Estimates for ideal, clean interfaces

crystal; theory; remark; work of separation per unit area [J/m^2]
Fm-3m LaS(100) on Pnma Sr2Ge(001); ML-estimated r2SCAN+rVV10; this method failed a lab check: work of separation; 0.82
R3m NiS(10-11) covered by C2/m Pt3Si(11-1); ML-estimated r2SCAN+rVV10; -; 2.43
Fm-3m ThN(100) covered by P6/mmm BaAg5(11-21); ML-estimated r2SCAN+rVV10; -; 1.51
Pm-3m Fe4N(100) on Fm-3m PaN(100); ML-estimated r2SCAN+rVV10; -; 3.41
Pnnm RuSb2(110) covered by F-43m CdTe(100); ML-estimated r2SCAN+rVV10; -; 0.52
P-4m2 InGaP2(001) [zincblende (100)] covered by P4/mmm TiAlN2(001) [rock salt (100)]; ML-estimated r2SCAN+rVV10; this method failed a lab check: work of separation; 1.83
R-3 ZnSnF6(01-12) covered by P6/mmm YSi2(11-20); ML-estimated r2SCAN+rVV10; this method failed a lab check: work of separation; 0.67
I23 Bi12SiO20(100) covered by Pnma BaBr2(100); ML-estimated r2SCAN+rVV10; -; 0.55